These notes report only estimates from a machine-learned model of what the named methods would give, not calculations or measurements. Some random noise has been added.

In this work, the binding energy E_b for neutral defects (isolated defects minus complex) for a nearest-neighbor Cl_Si–Pt_Si pair in diamond cubic Si at the estimated HSE level is 2.1 eV.
Method: estimated HSE; property: binding energy (positive if they attract) (between neutral defects); structure: the Ru-Y pair (Ru_Si–Y_Ge) in zincblende SiGe (an ordered alloy); value: 2.3 eV.
Evaluating the interstitial trapping energy for the Zn3V complex in diamond cubic Si with an interstitial aluminum atom attached (remark: all defects neutral) with estimated HSE gives 3.05 eV.
Note on a single SnSb3V defect in Si: total neutral-cluster binding energy with estimated HSE is about 5.3 eV.
Evaluating the complex binding energy (> 0 is attractive) for neutral defects for the Cu–Cr complex (Cu_Ge–Crᵢ) in zincblende Si₀.₅Ge₀.₅ (alloy with ordered site occupancy) with estimated HSE gives 1.6 eV.
The entry for the complex formed by sodium on a lattice site and vanadium on a lattice site in diamond cubic Si records the estimated HSE pairing energy for neutral pair from neutral constituents (> 0 is attractive) as 3.04 eV.
Property: total association energy (energy released when the vacancy and all dopants come together, all species neutral); system: the vacancy-dopant cluster Al4V in diamond cubic Si; estimated HSE value: about 4.47 eV.
Q: What is the estimated HSE total association energy (energy released when the vacancy and all dopants come together, all species neutral) for a single Sn2Si2V defect in diamond-cubic Ge? A: 1.2 eV.
The predicted sequential binding energy (energy with which the preformed neutral cluster holds one further neutral interstitial) for the defect in germanium made by adding the Zr_i defect to a cluster of four P substituted next to a vacancy, using estimated HSE, is 2.9 eV.
Within the estimated HSE approximation, the binding energy (positive if they attract) (between neutral defects) for the (Na_Si + Ta_Si) complex in zinc-blende SiGe (F-43m, no. 216, long-range-ordered alloy) takes the value about 1.62 eV.
Going by estimated HSE, the pair binding energy for neutral defects (energy released on pairing) for the Cd$_\text{Ge}$-W$_\text{Si}$ associate in zinc-blende Si$_{0.5}$Ge$_{0.5}$ (ordered arrangement of the alloy atoms) should be -0.1 eV.
If estimated HSE is used for one palladium atom in an interstitial position trapped by the vacancy-dopant cluster SV in diamond-cubic Ge (Fd-3m), the resulting interstitial trapping energy (energy before capture minus energy after, neutral charge states throughout) is 3.2 eV.
The estimated HSE functional places the binding energy of the complex for neutral pair from neutral constituents (positive if bound) for interstitial vanadium next to interstitial W in diamond-cubic Ge (Fd-3m) at about 1.41 eV.
Method: estimated HSE; property: interstitial binding energy (relative to the existing neutral cluster and a distant neutral interstitial, positive if bound); structure: one lithium atom in an interstitial position bound to a complex of one vacancy and two Bi on adjoining lattice sites in silicon; value: about 1.3 eV.
The entry for one nickel atom in an interstitial position attached to a single Mg2V defect in diamond cubic Si (Fd-3m) records the estimated HSE capture energy (drop in energy on adding one neutral interstitial to the neutral cluster) as 1.7 eV.
The table lists the estimated HSE binding energy (neutral pair from neutral constituents, positive means attraction) for the Ta_Ge–C_Ge pair in diamond-cubic germanium (Fd-3m) as 1.3 eV.
[estimated HSE] The capture energy (drop in energy on adding one neutral interstitial to the neutral cluster) for the complex formed when the Ta_i defect joins the vacancy-centred Se3V cluster in diamond cubic Si (Fd-3m) is 1.8 eV.
Property: binding energy (positive if they attract) (between neutral defects); system: a defect pair of an O interstitial and a substitutional Ba impurity in silicon (Si); estimated HSE value: 1.8 eV.
